{"formula": "PdSI", "sg": "P42/mmc, #131", "xc": "ML-PBEsol + SOC", "resistivity ρ at 300 K [μΩ-cm]": 37.8}
{"formula": "CuZn6Hf", "sg": "P42/m, #84", "xc": "ML-r2SCAN", "formation energy from the elements [eV atom⁻¹]": -0.10}
{"formula": "RbCaFeO3", "sg": "Cmce, #64", "xc": "ML-r2SCAN+U and HSE06", "ion-clamped dielectric constant": 3.28}
{"formula": "Mn2Au8Y", "sg": "C2/m", "xc": "ML-r2SCAN", "predicted band gap Eg [eV]": 0.00}